Neural-network predictions for materials that may not exist

We ran ML-DFT-r2SCAN on Ta3V2ZnNi4Pd8 (C2/m) and found that its predicted energy band gap is 0.00 eV.